Machine-learning estimates for real and hypothetical materials.

formula; method; unrelaxed work of separation [J/m²]
monolayer TiS3 on RuAl(110); ML-r2SCAN+rVV10; 3.17
single-layer h-BN/tantalum(110) interface; ML-r2SCAN+rVV10; 0.32
monolayer GaSe on Ag(111); ML-r2SCAN+rVV10; 0.50
single-layer phosphorene/Td-MoTe2 interface; ML-r2SCAN+rVV10; 0.30
single-layer hafnium diselenide/iridium(100) interface; ML-r2SCAN+rVV10; 1.54
monolayer ZrSe2 on Os(0001); ML-r2SCAN+rVV10; 1.47
monolayer GeSe on Pd(110); ML-r2SCAN+rVV10; 3.49
single-layer platinum diselenide/zinc(10-10) interface; ML-r2SCAN+rVV10; 0.50